Estimates for ideal, clean interfaces

formula & method & remark & work of separation [J/m²] \\
\hline
MAX-phase Ti2GaN(0001)/orthorhombic BaPd(111) interface & ML-estimated r2SCAN+rVV10 & - & 2.66 \\
P-62m TaN(10-11) on Pm-3m TbHg(110) & ML-estimated r2SCAN+rVV10 & - & 2.77 \\
P4132 Mo3Al2C(100) on Fm-3m GeTe(100) & ML-estimated r2SCAN+rVV10 & this method failed a lab check: work of separation & 2.13 \\
Immm CsS(010) on Cmc21 Al4CO4(110) & ML-estimated r2SCAN+rVV10 & - & 0.83 \\